Crystal & Symmetry & System & Theory & Result \\
\hline
InRhS$_3$ & Pnma & (001) surface plane & ML-DFT (r2SCAN) & ionization potential 5.9 eV \\
C$_{10}$H$_7$BrClNO & P-1 & - & ML-hybrid DFT (HSE06) & predicted energy band gap 3.7 eV \\